{"compound": "4H-SiC covered by a-B0.5La0.5O1.29N0.14", "method": "ML-r2SCAN with hybrid band edges", "remark": "a learned potential made the glass; this method failed a lab check", "electron barrier [eV]": 1.20}
{"compound": "amorphous Ca0.6Ga0.4O1.2 on GaN", "method": "ML-r2SCAN with hybrid band edges", "remark": "a learned potential made the glass; this method failed a lab check", "electron barrier [eV]": 0.96}
{"compound": "amorphous Hf0.6Zr0.4O2 on InAs", "method": "ML-r2SCAN with hybrid band edges", "remark": "a learned potential made the glass; this method failed a lab check", "electron barrier [eV]": 3.15}
{"compound": "4H-SiC covered by a-Nd0.7Ti0.3O1.65", "method": "ML-r2SCAN with hybrid band edges", "remark": "a learned potential made the glass; this method failed a lab check; 4f levels left out", "electron barrier [eV]": 0.07}
{"compound": "amorphous Zn0.8La0.2O1.1 on GaAs", "method": "ML-r2SCAN with hybrid band edges", "remark": "a learned potential made the glass; this method failed a lab check", "electron barrier [eV]": 0.05}
{"compound": "InAs covered by a-B2N3", "method": "ML-r2SCAN with hybrid band edges", "remark": "a learned potential made the glass; this method failed a lab check", "electron barrier [eV]": 3.75}
{"compound": "InGaSb2 covered by a-Zn0.6Y0.4O0.73N0.31", "method": "ML-r2SCAN with hybrid band edges", "remark": "a learned potential made the glass; this method failed a lab check", "electron barrier [eV]": 1.29}
{"compound": "GaN covered by a-Sr0.6Ta0.4O1.6", "method": "ML-r2SCAN with hybrid band edges", "remark": "a learned potential made the glass; this method failed a lab check", "electron barrier [eV]": 1.82}
{"compound": "amorphous La1O0.91N0.39 on 4H-SiC", "method": "ML-r2SCAN with hybrid band edges", "remark": "a learned potential made the glass; this method failed a lab check", "electron barrier [eV]": -0.50}
{"compound": "single-layer WSe2 covered by a-Si0.9Sc0.1O1.95", "method": "ML-r2SCAN with hybrid band edges", "remark": "a learned potential made the glass; this method failed a lab check", "electron barrier [eV]": 2.28}
{"compound": "4H-SiC covered by a-Ga0.6Si0.4O1.03N0.44", "method": "ML-r2SCAN with hybrid band edges", "remark": "a learned potential made the glass; this method failed a lab check", "electron barrier [eV]": 0.05}
{"compound": "amorphous Lu0.7Zr0.3O1.65 on monolayer MoTe2", "method": "ML-r2SCAN with hybrid band edges", "remark": "a learned potential made the glass; this method failed a lab check", "electron barrier [eV]": 2.47}
{"compound": "amorphous Hf0.9Dy0.1O1.95 on InP", "method": "ML-r2SCAN with hybrid band edges", "remark": "a learned potential made the glass; this method failed a lab check; 4f levels left out", "electron barrier [eV]": 2.64}
{"compound": "GaP covered by a-Pr2O3", "method": "ML-r2SCAN with hybrid band edges", "remark": "a learned potential made the glass; this method failed a lab check; 4f levels left out", "electron barrier [eV]": 1.09}
{"compound": "InGaAs2 covered by a-Hf2Ga2O7", "method": "ML-r2SCAN with hybrid band edges", "remark": "a learned potential made the glass; this method failed a lab check", "electron barrier [eV]": 2.08}
{"compound": "4H-SiC covered by a-Hf0.8Tl0.2O1.38N0.35", "method": "ML-r2SCAN with hybrid band edges", "remark": "a learned potential made the glass; this method failed a lab check", "electron barrier [eV]": 0.03}